Predictions of a model fitted to DFT for known or invented materials (not first-principles results):

Formula & Functional & Remark & Valence-band edge of the first layer above that of the second layer [eV] \\
\hline
GaSb/InSb interface, pseudomorphic on InAs(110) & ML-HSE06 + spin-orbit coupling & this method failed a lab check & -0.36 \\
ZnTe$_{0.6875}$S$_{0.3125}$/Al$_{0.8125}$In$_{0.1875}$P interface, pseudomorphic on GaAs(001) & ML-HSE06 + spin-orbit coupling & this method failed a lab check & 0.78 \\
Ga$_{0.125}$In$_{0.875}$As/In$_{0.6875}$Al$_{0.125}$Ga$_{0.1875}$As interface, pseudomorphic on InP(110) & ML-HSE06 + spin-orbit coupling & this method failed a lab check & 0.15 \\
In$_{0.25}$Al$_{0.5}$Ga$_{0.25}$N/Ga$_{0.9375}$In$_{0.0625}$N interface, pseudomorphic on GaN(10$\bar{1}$0) & ML-HSE06 + spin-orbit coupling & this method failed a lab check & -0.15 \\